Estimates for ideal, clean interfaces

copper(111)/TiAl-terminated Ti$_{3}$AlN(001) interface by surrogate r2SCAN+rVV10 (remark: this method has passed no lab check, and failed one on pairs that react) -> work of interfacial separation per unit area 3.1 J/m^2
zinc(0001)/osmium dioxide (110) interface by surrogate r2SCAN+rVV10 (remark: this method has passed no lab check, and failed one on pairs that react) -> work of interfacial separation per unit area 1.54 J/m^2
tantalum arsenide (001) (I4$_{1}$md)/LiTa$_{3}$O$_{8}$(110) (C2/c) interface by surrogate r2SCAN+rVV10 (remark: this method failed a lab check: work of separation) -> interface separation energy 0.62 J/m^2
yttrium monosilicide (111) (Cmcm)/magnesium molybdate (110) (C2/m) interface by surrogate r2SCAN+rVV10 (remark: this method failed a lab check: work of separation) -> interface separation energy 0.81 J/m^2
P2/c ScNbO4(110) on Fm-3m Cs2PbCl6(110) by surrogate r2SCAN+rVV10 -> interface separation energy 0.34 J/m^2
R-3c Ti2O3(11-20) on P63/mmc Ru(10-11) by surrogate r2SCAN+rVV10 -> interface separation energy 2.97 J/m^2
BaMoO$_{3}$(100) (Pm$\bar{3}$m)/yttrium scandate (110) (Pnma) interface by surrogate r2SCAN+rVV10 (remark: this method failed a lab check: work of separation) -> interface separation energy 1.39 J/m^2
Fm-3m LuS(100) on Fm-3m PbS(100) by surrogate r2SCAN+rVV10 (remark: this method failed a lab check: work of separation) -> interface separation energy 1.09 J/m^2
P4/mbm YB4(100) on P63/mmc Nb2AlC(0001) by surrogate r2SCAN+rVV10 -> interface separation energy 3.23 J/m^2
gallium(010)/molybdenum trioxide (100) interface by surrogate r2SCAN+rVV10 (remark: this method failed a lab check: a work of adhesion's change between two substrates) -> work of interfacial separation per unit area 0.99 J/m^2
CuAu(001) (P4/mmm)/iridium trifluoride (01$\bar{1}$2) (R$\bar{3}$c) interface by surrogate r2SCAN+rVV10 (remark: this method failed a lab check: work of separation) -> interface separation energy 2.07 J/m^2
NdHg(110) (Pm$\bar{3}$m)/gallium antimonide (110) (F$\bar{4}$3m) interface by surrogate r2SCAN+rVV10 (remark: this method failed a lab check: work of separation) -> interface separation energy 1.36 J/m^2
nickel nitride (10$\bar{1}$1) (P6$_{3}$22)/barium fluoride (110) (Fm$\bar{3}$m) interface by surrogate r2SCAN+rVV10 (remark: this method failed a lab check: work of separation) -> interface separation energy 1.09 J/m^2
Ru$_{2}$Si(010) (Pnma)/Zr$_{3}$GeO$_{8}$(001) (I$\bar{4}$2m) interface by surrogate r2SCAN+rVV10 (remark: this method failed a lab check: work of separation) -> interface separation energy 1.54 J/m^2
tungsten(111) (Im$\bar{3}$m)/tantalum disulfide (0001) (P6$_{3}$/mmc) interface by surrogate r2SCAN+rVV10 -> interface separation energy 2.42 J/m^2
Hf$_{5}$Al$_{3}$N(10$\bar{1}$0) (P6$_{3}$/mcm)/manganese sulfide (100) (Fm$\bar{3}$m) interface by surrogate r2SCAN+rVV10 (remark: this method failed a lab check: work of separation) -> interface separation energy 1.48 J/m^2
cerium(001)/Sr-terminated SrVO$_{3}$(001) interface by surrogate r2SCAN+rVV10 (remark: this method has passed no lab check, and failed one on pairs that react) -> work of interfacial separation per unit area 1.68 J/m^2
tungsten carbide (10$\bar{1}$0) (P$\bar{6}$m2)/strontium(10$\bar{1}$1) (P6$_{3}$/mmc) interface by surrogate r2SCAN+rVV10 -> interface separation energy 2.47 J/m^2
magnesium aluminate (100) (Fd$\bar{3}$m)/calcium fluoride (110) (Fm$\bar{3}$m) interface by surrogate r2SCAN+rVV10 -> interface separation energy 1.54 J/m^2
strontium orthotitanate (001) (I4/mmm)/NdSF(001) (P4/nmm) interface by surrogate r2SCAN+rVV10 -> interface separation energy 0.93 J/m^2
Pnma NiGe(001) on F-43m BeSe(100) by surrogate r2SCAN+rVV10 (remark: this method failed a lab check: work of separation) -> interface separation energy 1.17 J/m^2
YGe(001) (Cmcm)/MgO$_{2}$H$_{2}$(0001) (P$\bar{3}$m1) interface by surrogate r2SCAN+rVV10 (remark: this method failed a lab check: work of separation) -> interface separation energy 0.83 J/m^2
MgAu(110) (Pm$\bar{3}$m)/cobalt disilicide (111) (Fm$\bar{3}$m) interface by surrogate r2SCAN+rVV10 -> interface separation energy 2.17 J/m^2
Cmcm ZrSi2(010) on I4/mmm ZrAl3(001) by surrogate r2SCAN+rVV10 -> interface separation energy 3.01 J/m^2